Surrogate-model predictions

Q: What does ML-predicted r2SCAN+rVV10 give for P6/mmm YCo5(0001) on Fm-3m Ni(100)?
A: The work of separation W_sep is 4.2 J/m2.

Q: What does ML-predicted r2SCAN+rVV10 give for Th(111) on V5Si3(101)?
A: The work of separation W_sep is 3.1 J/m2.

Task: estimate the ML-predicted r2SCAN+rVV10 result for Ta4AlC3(0001) on LiH(100) (remark: this method failed a lab check: work of separation).
Answer: work of separation W_sep 2 J/m2

Task: estimate the ML-predicted r2SCAN+rVV10 result for NiSi3P4(100) on In2Si2O7(110).
Answer: work of separation W_sep 0.7 J/m2

Task: estimate the ML-predicted r2SCAN+rVV10 result for Bi2Ru2O7(100) on IrO2(110).
Answer: work of separation W_sep 1.8 J/m2

Q: What does ML-predicted r2SCAN+rVV10 give for CuPd(110) on YAlO3(100) (orthorhombic perovskite structure) (remark: this method failed a lab check: a work of adhesion's change between two substrates)?
A: The work of separation W_sep is 1.3 J/m2.

Task: estimate the ML-predicted r2SCAN+rVV10 result for I-42d CuGaSe2(101) on P3121 BeF2(10-10).
Answer: work of separation W_sep 0.4 J/m2

Task: estimate the ML-predicted r2SCAN+rVV10 result for MoB2(10-14) on PbI2(0001) (remark: this method failed a lab check: work of separation).
Answer: work of separation W_sep 0.5 J/m2

Task: estimate the ML-predicted r2SCAN+rVV10 result for P-3m1 PtTe2(0001) on I4/mmm Ba2HfS4(110) (remark: this method failed a lab check: work of separation).
Answer: work of separation W_sep 0.3 J/m2

Task: estimate the ML-predicted r2SCAN+rVV10 result for IrO2(100) on LaPt2(110).
Answer: work of separation W_sep 3.8 J/m2

Q: What does ML-predicted r2SCAN+rVV10 give for P6/mmm YCo5(11-21) on Pm-3m ErMg(111)?
A: The work of separation W_sep is 3.3 J/m2.

Q: What does ML-predicted r2SCAN+rVV10 give for P4/nmm BaZrN2(001) on I4mm Pb2ZrTiO6(110) [perovskite (100)]?
A: The work of separation W_sep is 2.9 J/m2.

Q: What does ML-predicted r2SCAN+rVV10 give for ZrRh3(111) on Na3P(0001) (remark: this method failed a lab check: work of separation)?
A: The work of separation W_sep is 1.5 J/m2.

Q: What does ML-predicted r2SCAN+rVV10 give for P-3m1 PtTe2(0001) on P-3m1 PtS2(0001) (remark: this method failed a lab check: work of separation)?
A: The work of separation W_sep is 0.3 J/m2.

Q: What does ML-predicted r2SCAN+rVV10 give for TbTe(100) on Pm(0001)?
A: The work of separation W_sep is 1.5 J/m2.

Task: estimate the ML-predicted r2SCAN+rVV10 result for R-3m LaCuO2(01-12) on Pnma Sn2S3(001).
Answer: work of separation W_sep 0.5 J/m2

Q: What does ML-predicted r2SCAN+rVV10 give for MgSc2S4(100) on ZnTiO3(10-14)?
A: The work of separation W_sep is 1.3 J/m2.

Task: estimate the ML-predicted r2SCAN+rVV10 result for CoSi2(110) on LuIr2(100).
Answer: work of separation W_sep 3.8 J/m2

Task: estimate the ML-predicted r2SCAN+rVV10 result for Pmn21 Cu3AsS4(010) on R-3m TlBiS2(0001).
Answer: work of separation W_sep 0.3 J/m2

Task: estimate the ML-predicted r2SCAN+rVV10 result for P6/mmm NbAu2(11-20) on Fm-3m Yb(100).
Answer: work of separation W_sep 2.9 J/m2

Task: estimate the ML-predicted r2SCAN+rVV10 result for In(110) on AcOCl(001) (remark: this method failed a lab check: work of separation).
Answer: work of separation W_sep 0.2 J/m2

Q: What does ML-predicted r2SCAN+rVV10 give for Zr(0001) on KLaTe2(0001) (remark: this method failed a lab check: work of separation)?
A: The work of separation W_sep is 0.5 J/m2.

Task: estimate the ML-predicted r2SCAN+rVV10 result for Pnma Nb2C(011) on P4/nmm LaOF(001) (remark: this method failed a lab check: work of separation).
Answer: work of separation W_sep 1.1 J/m2

Q: What does ML-predicted r2SCAN+rVV10 give for YSi(010) on SrCuAs(11-20) (remark: this method failed a lab check: work of separation)?
A: The work of separation W_sep is 1.4 J/m2.

Q: What does ML-predicted r2SCAN+rVV10 give for HfN(100) on TaP(001)?
A: The work of separation W_sep is 5.6 J/m2.

Task: estimate the ML-predicted r2SCAN+rVV10 result for SnSe(100) [Pnma] on Sc2S3(001).
Answer: work of separation W_sep 0.5 J/m2

Task: estimate the ML-predicted r2SCAN+rVV10 result for Gd2BiO2(001) on ZrGeTe4(010) (remark: this method failed a lab check: work of separation).
Answer: work of separation W_sep 2 J/m2

Q: What does ML-predicted r2SCAN+rVV10 give for Pd4S(110) on Ho(10-10)?
A: The work of separation W_sep is 4.4 J/m2.

Q: What does ML-predicted r2SCAN+rVV10 give for P63/mcm Hf5Ge3(10-11) on Pnma GeSe(100) (remark: this method failed a lab check: work of separation)?
A: The work of separation W_sep is 2.2 J/m2.

Q: What does ML-predicted r2SCAN+rVV10 give for SrPd2(110) on LaRhO3(001) (remark: this method failed a lab check: work of separation)?
A: The work of separation W_sep is 2.2 J/m2.

Task: estimate the ML-predicted r2SCAN+rVV10 result for Fm-3m Al(110) on Im-3m Ta(111).
Answer: work of separation W_sep 4.5 J/m2

Q: What does ML-predicted r2SCAN+rVV10 give for YZn(110) on W2C(010)?
A: The work of separation W_sep is 4 J/m2.